# Estimates from a network trained on simulations for materials that may not exist (not calculations)

With ML-r2SCAN+rVV10, we obtain for In(SeO3)I (space group Pbca) an average phonon frequency of 291 cm^-1. With ML-r2SCAN+rVV10, we obtain for F₄HgTl₄ (space group I4/m, #87) an average phonon frequency of 109 cm^-1. Calculations on O₄P₂Sn (space group P4/mbm, #127) with ML-r²SCAN yield an average phonon frequency of 439 cm^-1. Calculations on AlO₆PaW (space group P4₂nm, #102) with ML-r2SCAN+U yield an average phonon frequency of 373 cm^-1. Calculations on GeMnO₄Zn (space group P-1, #2) with ML-r2SCAN+U yield an average phonon frequency of 351 cm^-1. With ML-r²SCAN, we obtain for Al₇Au₃Ca (space group R-3c, #167) an average phonon frequency of 199 cm^-1. With ML-r2SCAN+rVV10, we obtain for CsH₄N₂Na (space group Pnma, #62) an average phonon frequency of 883 cm^-1. Calculations on Y2ZnCu2 (space group P4/mbm) with ML-r²SCAN yield an average phonon frequency of 120 cm^-1. Calculations on Ge₂HfN₄ (space group Pbcn, #60) with ML-r²SCAN yield an average phonon frequency of 429 cm^-1. Calculations on Gd₂O₄SSi (space group P2₁2₁2₁, #19) with ML-r²SCAN yield an average phonon frequency of 370 cm^-1. With ML-r2SCAN+rVV10, we obtain for Cr₂HfPt₉ (space group P4/mmm, #123) an average phonon frequency of 139 cm^-1. With ML-r2SCAN+U, we obtain for Bi₆Cr₅O₃₅P₆Ra₃ (space group R-3, #148) an average phonon frequency of 416 cm^-1.